Approximate values from a learned model for materials that may not exist (not calculations):

| Compound | Method | Remark | Result |
|---|---|---|---|
| Al0.375In0.625P–In0.1875Al0.0625Ga0.75As heterointerface (substrate: In0.25Al0.75As(001)) | ML-HSE06+SOC | this method failed a lab check | conduction band offset ΔEc (positive if lower in In0.625Al0.375P) -0.57 eV |
| AlAs/In0.5625Al0.4375P on InP(001) | ML-HSE06+SOC | this method failed a lab check | conduction band offset ΔEc (positive if lower in AlAs) 0.06 eV |
| Ge0.375Si0.625–Sn0.03125Si0.96875 heterointerface (substrate: Si0.875Sn0.125(110)) | ML-HSE06+SOC | this method failed a lab check | conduction band offset ΔEc (positive if lower in Si0.625Ge0.375) -0.18 eV |
| AlAs0.5625P0.4375/ZnSe on Ge(110) | ML-HSE06+SOC | this method failed a lab check | conduction band offset ΔEc (positive if lower in AlAs0.5625P0.4375) -0.05 eV |